Estimated by a model fitted to DFT

According to surrogate HSE06, the Nb_Si-P_Si pair in β-Si3N4 has a pair binding energy at total charge 0 of 1.32 eV.
At the ML-predicted HSE06 level, the -1 state of the Na_C–V_C complex in SiC (F-43m) (3C) shows an activation energy for migration of 4.84 eV.
At the ML-r2SCAN level, B interstitial [0] in GeO2 (α-quartz) shows an activation energy for migration of 1.56 eV.
According to ML-estimated HSE06, the 1NN complex of Na occupying one In site with interstitial F in In0.5Ga0.5As, with In and Ga in alternate (001) planes (the real alloy is mostly random) has a binding energy (positive if they attract) (between neutral defects) of 1.18 eV.
At the ML-HSE06 level, silicon on the calcium site paired with an O_i interstitial in fluorite CaF2 (remark: shallow levels aren't counted) shows a 0/-2 level, VBM-referenced of 7.55 eV.
According to ML-predicted r2SCAN, Cd_Sc bound to a nearest-neighbour Sc vacancy in charge state -4 in bixbyite Sc2O3 has a rate-limiting migration barrier of 2.33 eV.
At the surrogate r2SCAN level, Mn interstitial carrying total charge +3 in MgO (Fm-3m) (rock-salt) shows a long-range migration barrier of 0.96 eV.
According to estimated HSE06, the Re_In-F_i pair in cubic In2O3 (remark: shallow levels aren't counted) has a ε(+2/+1) − E_V of 2.13 eV.
According to ML-HSE06, the Ti_Ga substitutional defect as a nearest neighbour of W occupying one Ga site in wurtzite GaN has a pair binding energy (Ti_Ga(+1) + W_Ga(+3) → Ti_Ga–W_Ga(+4)) of -1.35 eV.
At the ML-HSE06 level, Au on Si's site next to Sn on Si's site in silicon shows a binding energy (positive if they attract) (Fermi level at the conduction band's bottom) of 0.23 eV.
According to estimated HSE06, the Ta_Hf-Cu_i complex in monoclinic HfO2 (remark: shallow levels aren't counted) has a transition level above valence band (0/-1) of 4.84 eV.
According to ML-HSE06, Hf on C moving with a neighbouring V_C in the +1 charge state in C (diamond-cubic) has a long-range migration barrier of 9.81 eV.
At the ML-predicted HSE06 level, Zn occupying one Al site immediately neighbouring the Zn-on-Al substitution in wurtzite AlN (P63mc) shows a complex binding energy, Zn_Al(-1) + Zn_Al(0) → Zn_Al–Zn_Al(-1) of 0.26 eV.
According to surrogate HSE06, Be on La's site next to Sr on La's site in hexagonal La2O3 has a binding energy (attraction positive) for Be_La(-2) + Sr_La(-1) → Be_La–Sr_La(-3) of -0.09 eV.
According to ML-HSE06, the 1NN complex of a single Cu atom replacing W with the F_S substitutional defect in 2H-WS2 (P63/mmc) has a binding energy when E_F lies at the conduction band's bottom of 1.46 eV.
According to ML-estimated HSE06, a single Y atom replacing Ga and Cl occupying one As site side by side in cubic GaAs has a stabilization energy of the pair in Cl_As(+2) + Y_Ga(0) → Cl_As–Y_Ga(+2) of 0.45 eV.
At the surrogate HSE06 level, the C_Sb-V_Sb complex in zinc-blende GaSb shows a binding energy (positive if they attract) (between neutral defects) of 0.95 eV.
According to ML-HSE06, interstitial Cl in the first coordination shell of F substituting for O in sinoite (Si2N2O) has a complex binding energy for total charge -2 of 0.45 eV.
According to ML-HSE06, an extra, interstitial Ni atom beside a vacancy on the O site in α-Al2O3 has a complex binding energy, v_O(+2) + Ni_i(+1) → v_O–Ni_i(+3) of -0.29 eV.
According to ML-estimated HSE06, the 1NN complex of the Cl_i defect with substitutional O on the Ce site in ceria (CeO2) (Fm-3m) (remark: shallow levels aren't counted) has a (+3/+2) level measured from the valence band maximum of 1.12 eV.
At the ML-r2SCAN level, S on Te moving with a neighbouring V_Te with charge 0 in ZnTe (F-43m) (zinc-blende) shows a migration barrier of 1.92 eV.
At the ML-estimated HSE06 level, substitutional La on the Zr site paired with the Ag-on-Hf substitution at nearest-neighbour distance in HfZrO4 (Pc) (an ordered alloy) shows a binding energy (positive if they attract) (Ag_Hf(0) + La_Zr(-1) → Ag_Hf–La_Zr(-1)) of 0.8 eV.
At the ML-estimated HSE06 level, a complex of C replacing an Al atom and Zn on the Al site in zinc-blende AlAs (F-43m) shows a binding energy with pair and constituents neutral of 2.13 eV.
At the ML-HSE06 level, the nearest-neighbour pair of one Zn atom in place of a host Zr atom and La at a site normally held by Zr in baddeleyite (ZrO2) (remark: shallow levels aren't counted) shows a -1/-3 level, VBM-referenced of 1.81 eV.
According to estimated HSE06, Ga on N's site next to Zr on B's site in hexagonal BN (remark: shallow levels aren't counted) has a transition level above valence band (+2/+1) of 1.07 eV.
At the ML-predicted HSE06 level, the Ge_W substitutional defect next to Al at a site normally held by W in bulk 2H-WSe2 (remark: shallow levels aren't counted) shows a transition level for -1/-2 relative to the VBM of 0.58 eV.
According to ML-estimated r2SCAN, the +1 state of Ga_O–V_O pair in Y3Al5O12 (garnet) has a migration barrier of 2.55 eV.
According to ML-predicted HSE06, P substituting for Ti adjacent to W substituting for Ti in anatase TiO2 has a fixed-charge binding energy for P_Ti(+1) + W_Ti(0) → P_Ti–W_Ti(+1) of 0.13 eV.
At the ML-HSE06 level, a nearest-neighbor pair of interstitial oxygen and a molybdenum atom occupying a gallium site in β-Ga2O3 (C2/m) (remark: shallow levels aren't counted) shows a transition level above valence band (+3/+2) of 1.15 eV.
At the surrogate HSE06 level, one Ag atom in place of a host Zn atom next to Te substituting for O in wurtzite ZnO shows a binding energy (positive if they attract) (between neutral defects) of 0.77 eV.
At the ML-HSE06 level, an In_Si substitution next to Sr substituting for Zr in zircon, ZrSiO4 (remark: shallow levels aren't counted) shows a transition level above valence band (0/-1) of 0.77 eV.
At the ML-predicted HSE06 level, interstitial N next to the K interstitial in zinc-blende ZnS shows a binding energy of the +1 complex of 0.48 eV.